* amorphous Hf56La26Al11Si7 oxynitride with 45% N: ML-r²SCAN+rVV10 (remark: a learned potential made the glass) E-modulus 125 GPa
* amorphous Ti0.34Zn0.34Nb0.16Ta0.16O1.82: ML-r²SCAN+rVV10 (remark: a learned potential made the glass) E-modulus 99 GPa
* amorphous Te0.68Sn0.22P0.1: ML-r²SCAN+rVV10 (remark: a learned potential made the glass) E-modulus 23.0 GPa
* amorphous Ta0.48Zr0.46Si0.06O2.24: ML-r²SCAN+rVV10 (remark: a learned potential made the glass) E-modulus 108 GPa
* amorphous Ga0.37Ge0.25In0.24Hf0.14O1.69: ML-r²SCAN+rVV10 (remark: a learned potential made the glass) E-modulus 106 GPa
* amorphous silicon barium lanthanum oxynitride (Si0.71Ba0.24La0.05O1.017N0.479): ML-r²SCAN+rVV10 (remark: a learned potential made the glass) E-modulus 81 GPa
* amorphous In50B33Ge17 oxide: ML-r²SCAN+rVV10 (remark: a learned potential made the glass) E-modulus 85 GPa
* amorphous In0.51Sn0.35Sr0.14O1.6: ML-r²SCAN+rVV10 (remark: a learned potential made the glass) E-modulus 103 GPa
* amorphous S0.31Ge0.29In0.24Ti0.16: ML-r²SCAN+rVV10 (remark: a learned potential made the glass) E-modulus 53 GPa
* amorphous Hf0.67Al0.26Si0.07O1.87: ML-r²SCAN+rVV10 (remark: a learned potential made the glass) E-modulus 147 GPa
* amorphous Zn0.56Si0.26Ga0.18O1.35: ML-r²SCAN+rVV10 (remark: a learned potential made the glass) E-modulus 85 GPa
* amorphous Ga0.55La0.45Ox: ML-r²SCAN+rVV10 (remark: a learned potential made the glass) E-modulus 86 GPa
* amorphous phosphorus yttrium tungsten oxynitride (P0.6Y0.36W0.04O1.195N0.643): ML-r²SCAN+rVV10 (remark: a learned potential made the glass) E-modulus 101 GPa
* amorphous Te0.7Se0.25Ge0.05: ML-r²SCAN+rVV10 (remark: a learned potential made the glass) E-modulus 17.8 GPa
* amorphous B0.53Si0.29Al0.11Zn0.07O1.61: ML-r²SCAN+rVV10 (remark: a learned potential made the glass) E-modulus 42.5 GPa
* amorphous La0.62Hf0.38O1.69: ML-r²SCAN+rVV10 (remark: a learned potential made the glass) E-modulus 96 GPa
* amorphous Ge0.41S0.31As0.22Zn0.06: ML-r²SCAN+rVV10 (remark: a learned potential made the glass) E-modulus 46.4 GPa
* amorphous Si0.55Sb0.45: ML-r²SCAN+rVV10 (remark: a learned potential made the glass) E-modulus 58 GPa
* amorphous barium aluminum hafnium lanthanum oxynitride (Ba0.5Al0.29Hf0.12La0.09O0.921N0.26): ML-r²SCAN+rVV10 (remark: a learned potential made the glass) E-modulus 62 GPa
* amorphous Al0.41Hf0.28Y0.17Zr0.14O1.71: ML-r²SCAN+rVV10 (remark: a learned potential made the glass) E-modulus 141 GPa
* amorphous Ta0.92Al0.08O2.42: ML-r²SCAN+rVV10 (remark: a learned potential made the glass) E-modulus 91 GPa
* amorphous Al0.8Ge0.1La0.1O1.55: ML-r²SCAN+rVV10 (remark: a learned potential made the glass) E-modulus 134 GPa
* amorphous Te85Ti10P5 oxide: ML-r²SCAN+rVV10 (remark: a learned potential made the glass) E-modulus 48.5 GPa
* amorphous Ta0.61Si0.29Sr0.1O2.21: ML-r²SCAN+rVV10 (remark: a learned potential made the glass) E-modulus 77 GPa